Properties predicted by machine learning (not simulated directly).

formula & symmetry & case & method & remark & result \\
\hline
SnZnBaSe₄ & Ama2 & - & ML-r²SCAN & - & electronic permittivity by r2SCAN 5.74 \\
GaScY₂Se₆ & Cm & antisite yttrium on the scandium sublattice & ML-r²SCAN with HSE06 band edges & further charges may be stable & transition level above valence band (+1/0) 0.01 eV \\
1L-HfS₂ on an IrO₂ (110) electrode & - & - & ML-r²SCAN+rVV10 & - & unrelaxed work of separation 0.35 J/m² \\
Y in W at 500 K & - & - & ML-r²SCAN & - & free energy of segregation to grain boundaries -1.87 eV \\
ZnBeSe₂ & Pc & - & ML-r²SCAN+rVV10 & - & mean electron effective mass 0.236 electron masses \\
antimony thiophosphate & P2₁/c & - & ML-r²SCAN+rVV10 & - & estimated band gap 2.22 eV \\
H₃₈C₁₁N₁₁O₆ & P1 & carbon vacancy hopping, ion charge: 2, path: the easiest & ML-r²SCAN on a learned potential's paths & - & migration barrier 1.25 eV \\
orthorhombic GeAsSe (001) on top of tetragonal MgGeAs₂ (100) & - & - & ML-r²SCAN+rVV10 with HSE06 band edges & - & valence offset (film less substrate) -0.86 eV \\
Ba2TeBr2 & Pnma & - & ML-HSE06 & - & estimated band gap 2.71 eV \\
Mo₃GaS₆ & Imm2 & - & ML-GW (G0W0 from r²SCAN) & - & estimated band gap 1.04 eV \\
Al₀.₃₁₂₅Ga₀.₆₈₇₅As₀.₂₅P₀.₇₅/GaAs interface (substrate: In₀.₄₃₇₅Ga₀.₅₆₂₅As(001)) & - & - & ML-HSE06+SOC & this method failed a lab check & hole barrier from the first layer into the second -0.31 eV \\
cubic NiAl (110) on a rhombohedral AlF₃ (0001) substrate, lattice match 4 & - & - & ML-r²SCAN+rVV10 with HSE06 band edges & this method failed a lab check & electron barrier 3.37 eV \\
two-layer SiP & - & - & ML-r²SCAN+rVV10 & this method failed a lab check & work of separation 0.255 J/m² \\
monolayer α-In2Se3 (tetrahedral In down) on NiAl(110) & - & - & ML-r²SCAN+rVV10 & - & unrelaxed work of separation 0.34 J/m² \\
(120) Bi₄Rb₂O₁₁ surface & C2/m & - & ML-r²SCAN & - & surface energy 0.57 J/m² \\
PrInO₃ gate dielectric on GaN & - & - & ML-r²SCAN with hybrid band edges & a learned potential made the glass; this method failed a lab check; 4f levels left out & electron barrier -0.33 eV \\
InSr₄SiI₄Br₃ & Imm2 & - & ML-r²SCAN+rVV10 & - & formation energy -1.71 eV per atom \\
C₁₈H₁₈IN₃O₄ & C2 & - & ML-r²SCAN+rVV10 & - & mean electron effective mass 8.4 electron masses \\
interface between CoAl (110) and IrO₂ (100) & - & - & ML-r²SCAN+rVV10 & this method failed a lab check & work of separation 3.65 J/m² \\
MoFe₅PrAs₁₄ & Im3̄ & - & ML-r²SCAN & - & formation energy -0.25 eV per atom \\
InCdHgAgS₄ & I4̄ & antisite sulfur on the silver sublattice & ML-HSE06 & further charges may be stable & transition level above valence band (+1/0) 0.85 eV \\
AlFeCu₂O₄ & P3̄m1 & - & ML-r²SCAN+U & - & formation energy -1.81 eV per atom \\
SnRu₂Sb₅ & Pc & - & ML-r²SCAN+rVV10 & - & estimated band gap 0.00 eV \\
(101) Ga₂MgPr₂ surface & Immm & - & ML-RPBE & - & adsorption energy of O by RPBE -2.23 eV \\
Cr₂SrO₄ & I4₁/amd & - & ML-r²SCAN+U and HSE06 & - & electronic permittivity 3.94 \\
amorphous SiO₂/HfO₂ with a mixed-oxide dipole layer (75% Ge, 25% Nb) & - & - & ML-r²SCAN & a learned potential made the glass; this method failed a lab check; the HfO2 is largely crystalline & threshold shift -0.105 V \\
(100) TaPa₂LiO₈ surface & P2 & - & ML-r²SCAN+rVV10 & - & ionization potential 7.03 eV \\
amorphous Ge24As11Se65 & - & - & ML-r²SCAN+D3 & a learned potential made the glass & formation energy -0.14 eV/atom \\
(210) Y₃SiSe surface & Pm3̄m & - & ML-r²SCAN & - & surface energy 0.77 J/m² \\
V3Zn6InNi8Mo2 & P-42m & - & ML-r²SCAN & - & formation energy -0.13 eV per atom \\
tetragonal In (101)/tetragonal MnAl (101) interface & - & - & ML-r²SCAN+rVV10 & this method failed a lab check & work of separation 1.77 J/m² \\
GeRhTe6 & C2/m & (10-1) surface & ML-r²SCAN+D4 & - & surface energy 0.26 J/m² \\